## AgGe (space group No. 164)
ML-r2SCAN results
CIELAB lightness L*: 86

## Sc7TiSn4Ge16 (space group No. 63)
ML-r2SCAN results
CIELAB lightness L*: 81

## BaSrSc2CrGe2 (space group No. 63)
ML-r²SCAN+rVV10 results
CIELAB lightness L*: 72

## YCo4 (space group No. 87)
ML-r2SCAN results
CIELAB lightness L*: 81

## GaMo2Ge3 (space group No. 65)
ML-r2SCAN results
CIELAB lightness L*: 75

## CeZn2 (space group I4/mmm)
ML-r2SCAN results
CIELAB lightness L*: 83

## Hf2ScH2Rh6N (space group No. 129)
ML-r2SCAN results
CIELAB lightness L*: 76

## BaLaZn2Ga2 (space group No. 164)
ML-r2SCAN results
CIELAB lightness L*: 75

## La4ZnSbO (space group No. 63)
ML-r2SCAN results
CIELAB lightness L*: 73

## La6Pr2Ga4Pd3Au (space group No. 164)
ML-r2SCAN results
CIELAB lightness L*: 80

## Ni5ZnAl6 (space group Cmmm)
ML-r2SCAN results
CIELAB lightness L*: 76

## Dy2ZrMn15Zn4Cu8 (space group No. 8)
ML-r2SCAN results
CIELAB lightness L*: 78